ML-DFT-HSE06 predicts that Sr3Mn3(TeO6)(PO4)2 (space group P321) has a predicted band gap of 3.6 eV.
ML-DD-RSH-CAM with spin-orbit coupling predicts that the scandium indium aluminum oxide ScInAl2O6 (space group No. 11) has a predicted band gap of 6.7 eV.
ML-DFT-HSE06 predicts that the barium calcium antimonide Ba2CaSb2 (space group No. 72) has a predicted band gap of 1.3 eV.
ML-DFT-HSE06 predicts that the lutetium aluminum gallium oxide Lu4Al7GaO18 (space group No. 149) has a predicted band gap of 6.2 eV.
ML-DFT-HSE06 gives the strontium magnesium manganese oxide SrMg4Mn6O15 (space group No. 229) a predicted band gap of 0.0 eV.
ML-DFT-HSE06 predicts that the strontium tin telluride SrSn3Te4 (space group No. 166) has a predicted band gap of 0.7 eV.
ML-DFT-HSE06 predicts that CsCO2N6 (space group P21) has a predicted band gap of 3.6 eV.
ML-DFT-HSE06 predicts that H4 La5 Mn3 S3 Se1 (space group No. 4) has a predicted band gap of 0.5 eV.
ML-DFT-HSE06 gives yttrium indium oxide (space group No. 84) a predicted band gap of 3.7 eV.
ML-DD-r2SCANH predicts that the scandium tin oxide Sc2Sn2O7 (space group No. 96) has a predicted band gap of 5.7 eV.
ML-DFT-HSE06 gives K5 Mo4 Nb4 O24 Sr3 (space group No. 5) a predicted band gap of 0.1 eV.
ML-DFT-HSE06 predicts that C1 La1 S1 Sc1 (space group No. 160) has a predicted band gap of 0.3 eV.
ML-DFT-HSE06 predicts that La6 O10 (space group No. 162) has a predicted band gap of 4.4 eV.
ML-DFT-HSE06 gives Cs2UCr2I8F2 (space group C2/m) a predicted band gap of 1.7 eV.
ML-DFT-HSE06 gives ZnNi2O4 (space group I41/a) a predicted band gap of 1.6 eV.
ML-DFT-HSE06 gives Li14CdSi4 (space group I-42d) a predicted band gap of 0.4 eV.
ML-DFT-HSE06 predicts that the chromium lead oxide Cr5PbO8 (space group No. 2) has a predicted band gap of 2.5 eV.
ML-DFT-HSE06 predicts that the cesium rubidium beryllium bromide CsRbBeBr4 (space group No. 11) has a predicted band gap of 5.8 eV.
ML-DFT-HSE06 predicts that Hf4Ni10H19 (space group P-1) has a predicted band gap of 0.0 eV.
ML-G0W0 with spin-orbit coupling gives As1 Br2 La8 Sb1 Sc8 Te20 (space group No. 1) a predicted band gap of 1.3 eV.
ML-DD-RSH-CAM with spin-orbit coupling gives the tantalum aluminum gallium oxide Ta2AlGaO8 (space group No. 13) a predicted band gap of 6.5 eV.
ML-PBE0 predicts that Na3K2Sr2Ta2O8F3 (space group C2/m) has a predicted band gap of 6.2 eV.
ML-HSEsol gives Ag16Cd7ZnSi8Se24S8 (space group Cm) a predicted band gap of 1.7 eV.
ML-DFT-HSE06 predicts that the samarium yttrium scandium oxide Sm7Y24ScO48 (space group No. 148) (remark: 4f levels left out) has a predicted band gap of 5.7 eV.
ML-DFT-HSE06 predicts that BaCaIn2O5 (space group P4/mmm) has a predicted band gap of 2.3 eV.
ML-DFT-HSE06 gives Po2 Pt1 Rb2 (space group No. 71) a predicted band gap of 1.1 eV.
ML-DFT-HSE06 predicts that the magnesium palladium oxide MgPdO3 (space group No. 12) has a predicted band gap of 2.9 eV.
ML-PBE0 predicts that La1 Sb1 Te3 (space group No. 62) has a predicted band gap of 1.3 eV.
ML-DD-r2SCANH with spin-orbit coupling predicts that the lead titanium tin oxide PbTi2SnO6 (space group No. 160) has a predicted band gap of 2.9 eV.
ML-DFT-HSE06 predicts that Zn3Hg6Bi10Se6S10O4 (space group R3m) has a predicted band gap of 0.6 eV.
ML-HSEsol gives the terbium zirconium nitride TbZr3N5 (space group No. 156) (remark: 4f levels left out) a predicted band gap of 1.4 eV.
ML-DFT-HSE06 predicts that SrBi3TeIrPd2 (space group I4/mmm) has a predicted band gap of 0.0 eV.